Learned estimates of DFT results for real and hypothetical materials (not simulated directly):

Calculations on Ba2Ca2Sb2O in #194 with ML-r²SCAN+rVV10 shifted to the HSE06 gap yield a long-wavelength birefringence of 0.161.
With ML-r²SCAN+rVV10 shifted to the HSE06 gap, we obtain for GeO in R3m a long-wavelength birefringence of 0.238.
With ML-r²SCAN shifted to the HSE06 gap, we obtain for Ca2Zn4CrWN8 in #9 a long-wavelength birefringence of 0.062.
With ML-r²SCAN+rVV10 shifted to the HSE06 gap, we obtain for C4H6PdS6 in P21/c a long-wavelength birefringence of 0.48.
Calculations on NaPr(SeO4)2 in #2 with ML-r²SCAN shifted to the HSE06 gap yield a long-wavelength birefringence of 0.050.
Calculations on CaLa3O5(OH) in #33 with ML-r²SCAN shifted to the HSE06 gap yield a long-wavelength birefringence of 0.0170.
Calculations on Tl3AsS3 in Pna21 with ML-r²SCAN+rVV10 shifted to the HSE06 gap yield a long-wavelength birefringence of 0.071.
Calculations on CaSi2O6 in #12 with ML-r²SCAN shifted to the HSE06 gap yield a long-wavelength birefringence of 0.072.